Machine-learning estimates, not calculations

## cubic AlAs, Cl on As's site next to Zn on Al's site
ML-predicted HSE06 results
binding energy of the complex formed via Cl_As(0) + Zn_Al(-1) → Cl_As–Zn_Al(-1): 0.47 eV

## anatase TiO2, interstitial Mn atom in the first coordination shell of one Y atom in place of a host Ti atom
ML-HSE06 results
pair binding energy (Y_Ti(-1) + Mn_i(+3) → Y_Ti–Mn_i(+2)): 0.41 eV

## m-HfO2, Ti on Hf's site next to interstitial Cu
ML-predicted HSE06 results
remark: shallow levels aren't counted
+2/+1 charge-state transition energy above the VBM: 2.39 eV

## α-Al$_2$O$_3$ in R$\bar{3}$c, complex of a substitutional Si impurity at the Al site and interstitial vanadium
ML-estimated DFT-HSE06 results
E$_b$ (positive if bound) for Si$_{\mathrm{Al}}^{•}$ + vanadium$_{\mathrm{i}}$′ -> (Si$_{\mathrm{Al}}$-vanadium$_{\mathrm{i}}$)$^{×}$: 2.25 eV

## 4H-SiC in No. 186, complex formed by a vanadium interstitial defect and a substitutional Al impurity at the C site
ML-hybrid DFT (HSE06) results
remark: shallow levels aren't counted
transition level above valence band (0/-1): 2.97 eV

## ZrO2 in P21/c, As atom at an interstitial site, q = +1, monoclinic
surrogate HSE06 results
diffusion barrier: 2.74 eV

## cubic BN, Ca in place of one B atom paired with a Na_B substitution
surrogate HSE06 results
remark: shallow levels aren't counted
charge transition level (+1/0) below the conduction band minimum: 4.85 eV

## 2H-AlN, Mn_Al-V_Al pair
ML-estimated HSE06 results
remark: shallow levels aren't counted
transition level above valence band (-1/-2): 2.49 eV

## c-Si, nearest-neighbor pair of a Mn interstitial and an extra, interstitial Co atom
ML-predicted HSE06 results
binding energy associated with Co_i(0) + Mn_i(0) → Co_i–Mn_i(0): 0.75 eV

## 2H-WSe2 in P63/mmc, Al_W-Fe_i pair
ML-predicted HSE06 results
pair binding energy (Al_W(-2) + Fe_i(+1) → Al_W–Fe_i(-1)): 2.01 eV

## rock-salt MgO, As on the O site paired with Se substituting for O
surrogate HSE06 results
remark: shallow levels aren't counted
charge transition level (+2/+1) below the conduction band minimum: 5.01 eV

## C in Fd-3m, Ru at a C site next to Si on the C site
ML-predicted HSE06 results
binding energy with the Fermi level at the valence band's top: -0.56 eV

## wurtzite GaN, arsenic on the nitrogen site next to an extra, interstitial carbon atom
estimated HSE06 results
remark: shallow levels aren't counted
position of the +2/+1 level above the VBM: 1.46 eV

## bixbyite In2O3, copper interstitial paired with an O_i interstitial
estimated HSE06 results
remark: shallow levels aren't counted
transition level above valence band (+1/0): 1.83 eV

## diamond-cubic Ge in Fd-3m, 1NN complex of a single As atom replacing Ge with Cl substituting for Ge
ML-estimated HSE06 results
binding energy when E_F lies at the valence band's top: 0.36 eV

## zinc-blende GaP, vanadium interstitial paired with the H interstitial
ML-predicted hybrid DFT (HSE06) results
pair binding energy (neutral defects, > 0 is attractive): 2.24 eV